Machine-learning estimates, not calculations

With ML-r2SCAN+rVV10, we obtain for a P-Ti3AlC(100)/B2 ThTe(100) stack an interface separation energy of 3.05 J/m².